Estimated by a model fitted to DFT

surrogate HSE06 gives interstitial Cr next to interstitial O in monoclinic HfO2 a binding energy of the pair in charge state +3 of 0.35 eV.